At the ML-r2SCAN level, the (10-10) surface of InGa3N3As (P63mc) shows a VBM depth below vacuum of 5.16 eV.
According to ML-r2SCAN+rVV10, the (001) surface of TeSe2 (P21/c) has a VBM depth below vacuum of 5.29 eV.